Estimated by a model fitted to DFT

estimated HSE run on wurtzite AlN [P6₃mc, no. 186], carbon-phosphorus pair (CAl–PN) (remark: shallow levels aren't counted) finished: transition level above valence band (-1/-2) = 4.98 eV
estimated HSE run on rutile TiO₂ [P4₂/mnm, no. 136], fluorine-nickel pair (F_O–Niᵢ) (remark: shallow levels aren't counted) finished: transition level above valence band (+1/0) = 3.09 eV
ML-HSE run on rutile SnO₂ [P4₂/mnm, no. 136], lithium-lithium pair (Li_Sn–Liᵢ) (remark: shallow levels aren't counted) finished: transition level above valence band (+1/0) = 0.47 eV
ML-estimated HSE run on alpha-Al₂O₃ [R3̄c, no. 167], vacancy-copper pair (V_Al–Cuᵢ) (remark: shallow levels aren't counted) finished: transition level above valence band (0/-1) = 1.96 eV
surrogate HSE run on cubic BAs, sulfur-silicon pair (SAs–SiB) (remark: shallow levels aren't counted) finished: transition level above valence band (+2/0) = 0.92 eV
ML-HSE run on MgO [Fm-3m], Sr on Mg's site next to interstitial O (remark: shallow levels aren't counted) finished: transition level above valence band (0/-2) = 4.41 eV
ML-estimated HSE run on alpha-quartz GeO2 [P3121], Ta on Ge's site next to interstitial Ge (remark: shallow levels aren't counted) finished: transition level above valence band (+1/0) = 4.68 eV
ML-HSE run on zinc-blende GaAs, magnesium-titanium pair (MgGa–TiGa) (remark: shallow levels aren't counted) finished: transition level above valence band (0/-1) = 0.98 eV
estimated HSE run on ferroelectric orthorhombic HfO₂, fluorine-indium pair (FO–InHf) (remark: shallow levels aren't counted) finished: transition level above valence band (+1/0) = 0.41 eV
ML-estimated HSE run on HfZrO4 [Pc], Al on Hf's site next to W on Hf's site, an ordered alloy (remark: shallow levels aren't counted) finished: transition level above valence band (+3/+2) = 0.27 eV
ML-predicted HSE run on InGaZnO4 [P2/m], Mg on Zn's site next to Mn on Ga's site, an ordered alloy (remark: shallow levels aren't counted) finished: transition level above valence band (+1/0) = 1.14 eV
estimated HSE run on monoclinic ZrO₂ [P2₁/c, no. 14], chlorine-copper pair (Clᵢ–Cuᵢ) (remark: shallow levels aren't counted) finished: transition level above valence band (+2/+1) = 2.37 eV
ML-HSE run on molybdenite (MoS₂) [P6₃/mmc, no. 194], fluorine-strontium pair (FS–SrMo) (remark: shallow levels aren't counted) finished: transition level above valence band (+1/0) = 0.05 eV
surrogate HSE run on diamond-cubic Ge [Fd-3m], Zn on Ge's site next to a vacancy of Ge (remark: shallow levels aren't counted) finished: transition level above valence band (-1/-2) = 0.29 eV
ML-predicted HSE run on wurtzite GaN, complex of indium substituting for gallium and vanadium in an interstitial position (remark: shallow levels aren't counted) finished: transition level above valence band (+3/+2) = 1.23 eV
estimated HSE run on zinc-blende Si₀.₅Ge₀.₅, manganese-oxygen pair (Mnᵢ–Oᵢ), an ordered alloy (remark: shallow levels aren't counted) finished: transition level above valence band (+2/+1) = 0.11 eV
ML-HSE run on zinc-blende GaP [F4̄3m, no. 216], oxygen-titanium pair (OP–TiGa) (remark: shallow levels aren't counted) finished: transition level above valence band (-1/-2) = 2.23 eV
estimated HSE run on 4H-SiC [P63mc], Re on C's site next to interstitial Ni (remark: shallow levels aren't counted) finished: transition level above valence band (0/-1) = 2.87 eV
estimated HSE run on wurtzite ZnO [P63mc], Fe on Zn's site next to Se on O's site (remark: shallow levels aren't counted) finished: transition level above valence band (+1/0) = 1.84 eV
ML-estimated HSE run on ZnTe [F-43m], Se on Te's site next to a vacancy of Zn (remark: shallow levels aren't counted) finished: transition level above valence band (0/-1) = 0.32 eV
ML-HSE run on fluorite CaF₂, sulfur-vacancy pair (SF–VCa) (remark: shallow levels aren't counted) finished: transition level above valence band (+1/0) = 3.4 eV
ML-HSE run on tungstenite (WS₂) [P6₃/mmc, no. 194], selenium-silicon pair (SeS–SiW) (remark: shallow levels aren't counted) finished: transition level above valence band (-1/-2) = 0.75 eV
ML-predicted HSE run on 2H-WSe₂, beryllium-niobium pair (BeW–NbW) (remark: shallow levels aren't counted) finished: transition level above valence band (-1/-2) = 0.83 eV
surrogate HSE run on alpha-quartz SiO₂, germanium-rhenium pair (GeSi–ReSi) (remark: shallow levels aren't counted) finished: transition level above valence band (-1/-2) = 7.68 eV